crystal, space group, case, method, remark, result
AgCuF5, No. 2, -, ML-r2SCAN and HSE06, -, low-frequency dielectric constant 7.5
amorphous Sn36Ge32Ga32 oxide, -, -, ML-r2SCAN+rVV10, a learned potential made the glass, elastic modulus (E) 104 GPa
Ni2Sn, No. 225, -, ML-r2SCAN, -, electrical resistivity at 300 K 8.5 μΩ cm
AgBCa2S4(010) slab, No. 31, -, ML-RPBE, -, ΔE_ads(OH) at the RPBE level 0.48 eV
MgNi3B2, P6422, "Mg and Ni on each other's sites, charge: 0", ML-r2SCAN, -, formation energy of a pair of neighbouring anti-site defects 2.39 eV
Mo2Ti3V24Zr, No. 44, "interstitial Mo diffusion, path: the easiest", ML-r2SCAN on a learned potential's paths, -, Em 0.55 eV
MnIn2Cl4, Pbam, -, ML-r2SCAN+U, -, E_f -1.23 eV per atom
AlNi8, No. 139, -, ML-PBEsol+SOC, -, electrical resistivity at 300 K 4.28 μΩ cm